Estimates only: a machine-learned model predicted what each named method would give, and no value below is a calculation or measurement. Some random noise has been added.

Estimated pair binding energy for neutral pair from neutral constituents (positive if bound) for a F interstitial neighboring substitutional In on the Zn site in cubic ZnTe (ML-estimated HSE06 hybrid DFT): 2.64 eV.
Estimated binding energy E_b (positive means attraction) for neutral defects for interstitial Co next to interstitial Fe in Cu2O (Pn-3m) (ML-estimated HSE06 hybrid DFT): 1.79 eV.
In ML-estimated r2SCAN meta-GGA, the segregation energy (best interface site versus semiconductor bulk, negative values favour pile-up) associated with one Pd atom in an interstitial position at the interface that SiGe(110) forms with NbGe2 (remark: an idealized interface) is -1.79 eV.
Turning to Co<sub>Ge</sub>-B<sub>Si</sub> in zinc blende Si<sub>0.5</sub>Ge<sub>0.5</sub> (F-43m, an ordered alloy), the ML-estimated HSE06 hybrid DFT binding energy of the complex (neutral pair from neutral constituents, positive if bound) amounts to 0.0 eV.
Result for a pair made of niobium at the silicon position and carbon at the germanium position in zinc-blende SiGe (an ordered alloy), ML-estimated HSE06 hybrid DFT level, binding energy Eb for neutral pair from neutral constituents (> 0 is attractive): about 1.5 eV.
We report the ML-estimated HSE06 hybrid DFT binding energy Eb for neutral defects (energy released on pairing) for Si on As's site next to interstitial Sc in zinc-blende GaAs (F-43m) as 2.0 eV.
According to ML-estimated r2SCAN meta-GGA, the interface segregation energy for the As_Si substitutional defect at the buried interface of In (body-centred tetragonal)-covered Si(110) (remark: an idealized interface) equals -1.3 eV.
Within ML-estimated r2SCAN meta-GGA, the minimum segregation energy (interface minus semiconductor interior, at the most favourable site) for an interstitial F atom at the SiGe(110) face beneath a layer of HfSi (remark: an idealized interface) comes to -1.33 eV.
Method: ML-estimated r2SCAN meta-GGA; property: relaxed separation energy per unit area; structure: the Cr(110)/rock salt-type TiN(110) stack with a sheet density of 6.6e14 F atoms per cm² between the layers (remark: not checked against measurements); value: about 0.7 J/m2.
The predicted segregation energy per dopant atom for substitutional Mg sitting between the Cd film and the Si(111) surface (remark: an idealized interface), using ML-estimated r2SCAN meta-GGA, is -1.5 eV.
Checked the ML-estimated HSE06 hybrid DFT binding energy (positive if they attract) (between neutral defects) for Pt_{i}-Au_{i} in rutile (TiO2) and got 1.69 eV.
The ML-estimated HSE06 hybrid DFT data give the association energy for neutral defects (isolated defects minus complex) for the As–S complex (AsGe–SGe) in diamond-cubic germanium (Fd-3m) as 1.2 eV.
The binding energy (positive if they attract) (between neutral defects) that ML-estimated HSE06 hybrid DFT assigns to Mn on Si's site next to S on Si's site in diamond cubic Si (Fd-3m) is 2.3 eV.
The ML-estimated HSE06 hybrid DFT functional places the stepwise interstitial binding energy for the complex formed when vanadium at an interstitial site joins a vacancy with three P on neighbouring lattice sites in diamond cubic Si (Fd-3m) (remark: all defects neutral) at 2.7 eV.
